Machine-learning estimates, not calculations

α-NaFeO2-type KBiS$_{2}$(11-20) with a face-centered cubic Pd(111) overlayer | ML-estimated r2SCAN+rVV10 (remark: this method failed a lab check: work of separation) | work of separation per unit area: 1.5 J/m^2
tetragonal MnO$_{2}$(101) with a tetragonal TiH$_{2}$(101) overlayer | ML-estimated r2SCAN+rVV10 (remark: this method failed a lab check: work of separation) | work of separation per unit area: 2.9 J/m^2